Compound, Symmetry, Theory, Remark, Result
Bi2YbO4Cl, "P4/mmm, tetragonal", ML-r²SCAN, -, shear modulus 43.3 GPa
Nb3Mn on an Al2O3 substrate, -, ML-r²SCAN, a learned potential made the glass, unrelaxed work of separation 2.68 J/m²